Rough figures, taken from calculations and perturbed at random.

Result for the $\mathrm{Fe_{Ga}}$–$\mathrm{Li_{i}}$ pair in monoclinic Ga$_{2}$O$_{3}$, approximate DFT-r2SCAN level, (+/0) thermodynamic transition level above the valence band edge: about 2.4 eV.
The approximate r²SCAN+rVV10 data give the unrelaxed work of adhesion for a Ni(111) contact to HfS$_{2}$ monolayer as 1.24 J m-2.
Our approximate DFT-r2SCAN estimate of the highest saddle-point energy for solute jumps for vacancy-mediated Pt diffusion on the W sublattice in bcc W (#229) is about 1.43 eV.
For Ta on Hf's site next to Y on Hf's site in HfZrO4 (Pc, an ordered alloy), the metastable (-/2-) thermodynamic transition level below the conduction band edge at the approximate DFT-HSE06 level of theory is about 0.29 eV.
Turning to the $\mathrm{Si_{Zn}}$–$\mathrm{Sn_{Zn}}$ pair in wurtzite ZnO, the approximate DFT-HSE06 binding energy of the complex for n-type limit, E$_{F}$ = E$_{c}$ (positive means attraction) amounts to about 0.5 eV.
In the approximate r²SCAN+rVV10 with HSE06 band edges description of a PbI$_{2}$/MgAl$_{2}$Se$_{4}$ heterobilayer, the electron barrier from MgAl$_{2}$Se$_{4}$ into PbI$_{2}$ is about -0.9 eV.
The approximate DFT-r2SCAN number for the monovacancy formation energy of vacancy-mediated Si diffusion on the Nb sublattice in bcc Nb (#229) is about 2.98 eV.
For an interfacial Te_Ge or Te_Si defect in the Ge/Si(111) heterostructure (1.95×10¹⁴ cm⁻²), we find the approximate DFT-r2SCAN energy change on moving the solute from the main interface site to a substitutional site in the 6th Si atomic layer to be -0.04 eV.
Note on lead substituted for germanium or silicon at the interface of Si$_{0.75}$Ge$_{0.25}$ grown on Si(110) (1.19×10¹⁴ cm⁻²) (remark: the alloy is an ordered stand-in): band line-up shift (Si$_{0.75}$Ge$_{0.25}$ minus Si) with approximate DFT-r2SCAN is 0.01 eV.
For the (2+/0) thermodynamic transition level above the valence band edge of the $\mathrm{F_{O}}$–$\mathrm{H_{i}}$ pair in cubic Y$_{2}$O$_{3}$ (#206), approximate DFT-r2SCAN yields 1.7 eV.
At the approximate r²SCAN+rVV10 with HSE06 band edges level, the hole barrier from Ca$_{2}$PI into YNiBi for YNiBi(110) [F-43m] with a Ca$_{2}$PI(10-14) [R-3m] overlayer is about -1.29 eV.
The highest saddle-point energy for solute jumps obtained with approximate DFT-HSE06 for vacancy-mediated Sn diffusion on the Ga sublattice in zinc-blende GaAs (#216, -2 charge state) is about 1.90 eV.
The approximate r²SCAN+rVV10 with HSE06 band edges electron injection barrier for the Ti$_{2}$GaN(0001) [P6$_{3}$/mmc]/CaIn$_{2}$P$_{2}$(0001) [P6$_{3}$/mmc] interface (remark: this method failed a lab check: a barrier's change between two metals on one substrate) is about 1.95 eV.
Within approximate DFT-r2SCAN, the most negative segregation energy for niobium in platinum at 400 K comes to about -0.12 eV.
